Output of a DFT surrogate for materials that may not exist:

We ran ML-DFT-r2SCAN on MgPtGe2 (space group Cmcm) and found that its plasma frequency is 4.66 eV. We ran ML-DFT-r2SCAN on In<sub>8</sub>Ag<sub>3</sub>SnPt<sub>2</sub> (space group P4/mmm, #123) and found that its plasma frequency is 5.92 eV. We ran ML-DFT-r2SCAN on Ni<sub>2</sub>MnCu<sub>3</sub> (space group P6<sub>3</sub>/mcm, #193) and found that its plasma frequency is 5.11 eV. We ran ML-DFT-r2SCAN on Fe<sub>12</sub>Cu<sub>6</sub>Bi (space group Im-3, #204) and found that its plasma frequency is 3.89 eV. When Mn<sub>3</sub>Rh<sub>4</sub>Sn (space group I4/mmm, #139) is calculated with ML-DFT-r2SCAN, the plasma frequency is 3.89 eV. We ran ML-r2SCAN+rVV10 on NaPdPu<sub>2</sub>S<sub>4</sub> (space group Cmcm, #63) and found that its plasma frequency is 1.03 eV. When Co<sub>6</sub>PtNi (space group P-6m2, #187) is calculated with ML-DFT-r2SCAN, the plasma frequency is 5.80 eV. When Sn<sub>6</sub>WGa (space group R-3m, #166) is calculated with ML-DFT-r2SCAN, the plasma frequency is 4.07 eV.